Neural-network predictions for possibly hypothetical materials.

crystal, symmetry, functional, result
Zn₂Mn₁₅As₃S₄₀, C2/m, ML-r2SCAN meta-GGA, worst-axis ρ0λ 214 ×10⁻¹⁶ Ω m²
Pd₆Ni₆Fe₇In₉Mg₉, P6̄2m, ML-r2SCAN meta-GGA, minimum Drude plasma frequency over polarization directions 2.90 eV
Co₂Zr₅, P4₁32, ML-r2SCAN meta-GGA, volume per atom 19.3 Å³ per atom
VIn21Ru3Rh3, Imm2, ML-r2SCAN meta-GGA, universal elastic anisotropy index 0.185
V₃Al₂GaS₁₂, P1̄, ML-HSE06 hybrid DFT, volume per atom 22.4 Å³ per atom
SnLiFrS₃, C2/m, ML-r2SCAN with spin–orbit coupling, linear spin-splitting coefficient of the conduction band 0.0000 eV Å
rock-salt MgO(100) on a trigonal ZrS₂(0001) substrate, -, ML-r2SCAN+rVV10 with HSE06 band edges, CBO (MgO relative to ZrS₂) 5.14 eV
InAg₂La, F4̄3m, ML-r2SCAN meta-GGA, reflectance at 650 nm 64.3 %